Approximate values from a learned model for materials that may not exist (not first-principles results):

Task: estimate the ML-r2SCAN with HSE06 band edges result for vanadium substituting for Zn in cubic zinc metaborate (Fd$\bar{3}$m) (growth conditions most conducive to defect formation) (remark: further charges may be stable).
Answer: formation energy with Fermi level in mid gap 0.9 eV

Task: estimate the ML model of the study of a defect (r2SCAN, against HSE06's band edges) result for B$_{\mathrm{i}}$ in monoclinic silicon(IV) oxide (C2/c) (remark: further charges may be stable).
Answer: defect's formation energy in mid-gap, under the growth that favours it 4.6 eV

Q: What does ML-r2SCAN+rVV10 with HSE06 band edges give for Se$_{\mathrm{i}}$ in orthorhombic Ga$_{3}$PSe$_{3}$ (Pmn2$_{1}$) (growth conditions most conducive to defect formation) (remark: further charges may be stable)?
A: The formation energy with Fermi level in mid gap is 2.1 eV.

Q: What does ML-r2SCAN with HSE06 band edges give for Ru on In's site in In2O3 (R-3c) (in the growth that favours it most) (remark: further charges may be stable)?
A: The formation energy with Fermi level in mid gap is -0.5 eV.